Surrogate-model predictions for known or invented materials (not calculations)

K$_{0.5}$Na$_{0.5}$TaO$_{3}$–Ba$_{0.5}$Pb$_{0.5}$TiO$_{3}$ heterointerface, (001) orientation, at the in-plane lattice constant of KTaO$_{3}$; an ML model of a dielectric-dependent hybrid + spin-orbit coupling (remark: this method failed a lab check); valence band step from Ba$_{0.5}$Pb$_{0.5}$TiO$_{3}$ to K$_{0.5}$Na$_{0.5}$TaO$_{3}$ -0.96 eV
β-Al1.25In0.5Ga0.25O3/β-Al0.5Ga1.5O3 on β-Al0.75Ga1.25O3(001); an ML model of a dielectric-dependent hybrid + spin-orbit coupling (remark: this method failed a lab check); valence band step from β-Al$_{0.5}$Ga$_{1.5}$O$_{3}$ to β-Al$_{1.25}$In$_{0.5}$Ga$_{0.25}$O$_{3}$ -0.02 eV
LaScO$_{3}$–PbSnO$_{3}$ heterointerface, (001) orientation, at the in-plane lattice constant of CaTiO$_{3}$; an ML model of a dielectric-dependent hybrid + spin-orbit coupling (remark: this method failed a lab check); valence band step from PbSnO$_{3}$ to LaScO$_{3}$ -0.47 eV
SrTiO$_{3}$–KTa$_{0.75}$Nb$_{0.25}$O$_{3}$ heterointerface, (001) orientation, at the in-plane lattice constant of PrScO$_{3}$; an ML model of a dielectric-dependent hybrid + spin-orbit coupling (remark: this method failed a lab check); valence band step from KTa$_{0.75}$Nb$_{0.25}$O$_{3}$ to SrTiO$_{3}$ 0.33 eV
BaTiO3/Ca0.5Pb0.5SnO3 on BaTi0.25Ge0.75O3(001); an ML model of a dielectric-dependent hybrid + spin-orbit coupling (remark: this method failed a lab check); valence band step from Ca$_{0.5}$Pb$_{0.5}$SnO$_{3}$ to BaTiO$_{3}$ -0.52 eV
AgTa$_{0.5}$Nb$_{0.5}$O$_{3}$–Sr$_{0.5}$Pb$_{0.5}$Sn$_{0.75}$Ge$_{0.25}$O$_{3}$ heterointerface, (001) orientation, at the in-plane lattice constant of SrTiO$_{3}$; an ML model of a dielectric-dependent hybrid + spin-orbit coupling (remark: this method failed a lab check); valence band step from Sr$_{0.5}$Pb$_{0.5}$Sn$_{0.75}$Ge$_{0.25}$O$_{3}$ to AgTa$_{0.5}$Nb$_{0.5}$O$_{3}$ 0.07 eV
Sr$_{0.5}$Ca$_{0.5}$Hf$_{0.25}$Sn$_{0.75}$O$_{3}$–BaSn$_{0.5}$Ge$_{0.5}$O$_{3}$ heterointerface, (001) orientation, at the in-plane lattice constant of SrHf$_{0.25}$Ti$_{0.75}$O$_{3}$; an ML model of a dielectric-dependent hybrid + spin-orbit coupling (remark: this method failed a lab check); valence band step from BaSn$_{0.5}$Ge$_{0.5}$O$_{3}$ to Sr$_{0.5}$Ca$_{0.5}$Hf$_{0.25}$Sn$_{0.75}$O$_{3}$ -0.52 eV
BaSn0.5Ge0.5O3/SrHf0.75Ti0.25O3 on BaTiO3(001); an ML model of a dielectric-dependent hybrid + spin-orbit coupling (remark: this method failed a lab check); valence band step from SrHf$_{0.75}$Ti$_{0.25}$O$_{3}$ to BaSn$_{0.5}$Ge$_{0.5}$O$_{3}$ 0.09 eV
Sr$_{0.5}$Ca$_{0.5}$ZrO$_{3}$–Sr$_{0.5}$Ca$_{0.5}$HfO$_{3}$ heterointerface, (001) orientation, at the in-plane lattice constant of PbZr$_{0.75}$Sn$_{0.25}$O$_{3}$; an ML model of a dielectric-dependent hybrid + spin-orbit coupling (remark: this method failed a lab check); valence band step from Sr$_{0.5}$Ca$_{0.5}$HfO$_{3}$ to Sr$_{0.5}$Ca$_{0.5}$ZrO$_{3}$ 0.01 eV
LaInO3/Ca0.5Pb0.5Sn0.5Ti0.5O3 on SrTiO3(001); an ML model of a dielectric-dependent hybrid + spin-orbit coupling (remark: this method failed a lab check); valence band step from Ca$_{0.5}$Pb$_{0.5}$Sn$_{0.5}$Ti$_{0.5}$O$_{3}$ to LaInO$_{3}$ -0.82 eV
β-Al$_{0.75}$Ga$_{1.25}$O$_{3}$–β-Al$_{1.5}$In$_{0.5}$O$_{3}$ heterointerface, ($\bar{2}$01) orientation, at the in-plane lattice constant of β-Al$_{1.25}$In$_{0.25}$Ga$_{0.5}$O$_{3}$; an ML model of a dielectric-dependent hybrid + spin-orbit coupling (remark: this method failed a lab check); valence band step from β-Al$_{1.5}$In$_{0.5}$O$_{3}$ to β-Al$_{0.75}$Ga$_{1.25}$O$_{3}$ -0.11 eV
BaHf$_{0.25}$Sn$_{0.75}$O$_{3}$–La$_{0.5}$Bi$_{0.5}$YO$_{3}$ heterointerface, (001) orientation, at the in-plane lattice constant of LaSc$_{0.25}$In$_{0.75}$O$_{3}$; an ML model of a dielectric-dependent hybrid + spin-orbit coupling (remark: this method failed a lab check); valence band step from La$_{0.5}$Bi$_{0.5}$YO$_{3}$ to BaHf$_{0.25}$Sn$_{0.75}$O$_{3}$ -1.55 eV
Sr$_{0.5}$Pb$_{0.5}$TiO$_{3}$–K$_{0.5}$Na$_{0.5}$SbO$_{3}$ heterointerface, (001) orientation, at the in-plane lattice constant of SrTiO$_{3}$; an ML model of a dielectric-dependent hybrid + spin-orbit coupling (remark: this method failed a lab check); valence band step from K$_{0.5}$Na$_{0.5}$SbO$_{3}$ to Sr$_{0.5}$Pb$_{0.5}$TiO$_{3}$ 1.80 eV
β-Al$_{1.5}$In$_{0.5}$O$_{3}$–β-Al$_{1.25}$In$_{0.25}$Ga$_{0.5}$O$_{3}$ heterointerface, ($\bar{2}$01) orientation, at the in-plane lattice constant of β-Al$_{1.25}$In$_{0.5}$Ga$_{0.25}$O$_{3}$; an ML model of a dielectric-dependent hybrid + spin-orbit coupling (remark: this method failed a lab check); valence band step from β-Al$_{1.25}$In$_{0.25}$Ga$_{0.5}$O$_{3}$ to β-Al$_{1.5}$In$_{0.5}$O$_{3}$ 0.06 eV
Ba$_{0.5}$Pb$_{0.5}$SnO$_{3}$–KNbO$_{3}$ heterointerface, (001) orientation, at the in-plane lattice constant of Ba$_{0.5}$Sr$_{0.5}$TiO$_{3}$; an ML model of a dielectric-dependent hybrid + spin-orbit coupling (remark: this method failed a lab check); valence band step from KNbO$_{3}$ to Ba$_{0.5}$Pb$_{0.5}$SnO$_{3}$ 0.16 eV
LaLuO3/KTaO3 on SrHfO3(001); an ML model of a dielectric-dependent hybrid + spin-orbit coupling (remark: this method failed a lab check); valence band step from KTaO$_{3}$ to LaLuO$_{3}$ 0.18 eV
β-AlIn$_{0.5}$Ga$_{0.5}$O$_{3}$–β-Al$_{0.5}$Ga$_{1.5}$O$_{3}$ heterointerface, ($\bar{2}$01) orientation, at the in-plane lattice constant of β-Al$_{1.5}$In$_{0.5}$O$_{3}$; an ML model of a dielectric-dependent hybrid + spin-orbit coupling (remark: this method failed a lab check); valence band step from β-Al$_{0.5}$Ga$_{1.5}$O$_{3}$ to β-AlIn$_{0.5}$Ga$_{0.5}$O$_{3}$ 0.24 eV
β-AlGaO$_{3}$–β-Al$_{0.75}$Ga$_{1.25}$O$_{3}$ heterointerface, (010) orientation, at the in-plane lattice constant of β-AlIn$_{0.25}$Ga$_{0.75}$O$_{3}$; an ML model of a dielectric-dependent hybrid + spin-orbit coupling (remark: this method failed a lab check); valence band step from β-Al$_{0.75}$Ga$_{1.25}$O$_{3}$ to β-AlGaO$_{3}$ -0.03 eV
LaAlO$_{3}$–NaNb$_{0.75}$Sb$_{0.25}$O$_{3}$ heterointerface, (001) orientation, at the in-plane lattice constant of GdScO$_{3}$; an ML model of a dielectric-dependent hybrid + spin-orbit coupling (remark: this method failed a lab check); valence band step from NaNb$_{0.75}$Sb$_{0.25}$O$_{3}$ to LaAlO$_{3}$ 0.18 eV
SrSnO$_{3}$–KTa$_{0.75}$Nb$_{0.25}$O$_{3}$ heterointerface, (001) orientation, at the in-plane lattice constant of Sr$_{0.5}$Pb$_{0.5}$HfO$_{3}$; an ML model of a dielectric-dependent hybrid + spin-orbit coupling (remark: this method failed a lab check); valence band step from KTa$_{0.75}$Nb$_{0.25}$O$_{3}$ to SrSnO$_{3}$ -0.62 eV
SrZr$_{0.25}$Ge$_{0.75}$O$_{3}$–K$_{0.5}$Ag$_{0.5}$SbO$_{3}$ heterointerface, (001) orientation, at the in-plane lattice constant of SrZr$_{0.25}$Ti$_{0.75}$O$_{3}$; an ML model of a dielectric-dependent hybrid + spin-orbit coupling (remark: this method failed a lab check); valence band step from K$_{0.5}$Ag$_{0.5}$SbO$_{3}$ to SrZr$_{0.25}$Ge$_{0.75}$O$_{3}$ -0.49 eV
SrHf$_{0.5}$Ti$_{0.5}$O$_{3}$–PbZrO$_{3}$ heterointerface, (001) orientation, at the in-plane lattice constant of SrTiO$_{3}$; an ML model of a dielectric-dependent hybrid + spin-orbit coupling (remark: this method failed a lab check); valence band step from PbZrO$_{3}$ to SrHf$_{0.5}$Ti$_{0.5}$O$_{3}$ -1.11 eV
K$_{0.5}$Ag$_{0.5}$TaO$_{3}$–Ba$_{0.5}$Sr$_{0.5}$ZrO$_{3}$ heterointerface, (001) orientation, at the in-plane lattice constant of KNbO$_{3}$; an ML model of a dielectric-dependent hybrid + spin-orbit coupling (remark: this method failed a lab check); valence band step from Ba$_{0.5}$Sr$_{0.5}$ZrO$_{3}$ to K$_{0.5}$Ag$_{0.5}$TaO$_{3}$ 0.50 eV
LaScO$_{3}$–SrZr$_{0.75}$Ti$_{0.25}$O$_{3}$ heterointerface, (001) orientation, at the in-plane lattice constant of PbSnO$_{3}$; an ML model of a dielectric-dependent hybrid + spin-orbit coupling (remark: this method failed a lab check); valence band step from SrZr$_{0.75}$Ti$_{0.25}$O$_{3}$ to LaScO$_{3}$ 0.23 eV
Ba$_{0.5}$Ca$_{0.5}$TiO$_{3}$–Ba$_{0.5}$Pb$_{0.5}$TiO$_{3}$ heterointerface, (001) orientation, at the in-plane lattice constant of KNbO$_{3}$; an ML model of a dielectric-dependent hybrid + spin-orbit coupling (remark: this method failed a lab check); valence band step from Ba$_{0.5}$Pb$_{0.5}$TiO$_{3}$ to Ba$_{0.5}$Ca$_{0.5}$TiO$_{3}$ -0.73 eV
KNbO3/CaZrO3 on SrTiO3(001); an ML model of a dielectric-dependent hybrid + spin-orbit coupling (remark: this method failed a lab check); valence band step from CaZrO$_{3}$ to KNbO$_{3}$ 0.31 eV
β-Al$_{0.5}$In$_{0.5}$GaO$_{3}$–β-Al$_{1.25}$In$_{0.5}$Ga$_{0.25}$O$_{3}$ heterointerface, ($\bar{2}$01) orientation, at the in-plane lattice constant of β-Al$_{0.5}$In$_{0.5}$GaO$_{3}$; an ML model of a dielectric-dependent hybrid + spin-orbit coupling (remark: this method failed a lab check); valence band step from β-Al$_{1.25}$In$_{0.5}$Ga$_{0.25}$O$_{3}$ to β-Al$_{0.5}$In$_{0.5}$GaO$_{3}$ 0.34 eV
β-In$_{0.25}$Ga$_{1.75}$O$_{3}$–β-Al$_{0.75}$In$_{0.5}$Ga$_{0.75}$O$_{3}$ heterointerface, (010) orientation, at the in-plane lattice constant of β-Al$_{0.5}$Ga$_{1.5}$O$_{3}$; an ML model of a dielectric-dependent hybrid + spin-orbit coupling (remark: this method failed a lab check); valence band step from β-Al$_{0.75}$In$_{0.5}$Ga$_{0.75}$O$_{3}$ to β-In$_{0.25}$Ga$_{1.75}$O$_{3}$ -0.09 eV
NaTaO3/SrSnO3 on SrTiO3(001); an ML model of a dielectric-dependent hybrid + spin-orbit coupling (remark: this method failed a lab check); valence band step from SrSnO$_{3}$ to NaTaO$_{3}$ 0.34 eV
β-Al$_{0.5}$In$_{0.5}$GaO$_{3}$–β-AlGaO$_{3}$ heterointerface, (001) orientation, at the in-plane lattice constant of β-Al$_{0.5}$Ga$_{1.5}$O$_{3}$; an ML model of a dielectric-dependent hybrid + spin-orbit coupling (remark: this method failed a lab check); valence band step from β-AlGaO$_{3}$ to β-Al$_{0.5}$In$_{0.5}$GaO$_{3}$ 0.42 eV
β-Al1.5Ga0.5O3/β-Al0.25In0.25Ga1.5O3 on β-Ga2O3(−201); an ML model of a dielectric-dependent hybrid + spin-orbit coupling (remark: this method failed a lab check); valence band step from β-Al$_{0.25}$In$_{0.25}$Ga$_{1.5}$O$_{3}$ to β-Al$_{1.5}$Ga$_{0.5}$O$_{3}$ -0.48 eV
KTaO$_{3}$–LaScO$_{3}$ heterointerface, (001) orientation, at the in-plane lattice constant of BiScO$_{3}$; an ML model of a dielectric-dependent hybrid + spin-orbit coupling (remark: this method failed a lab check); valence band step from LaScO$_{3}$ to KTaO$_{3}$ 0.04 eV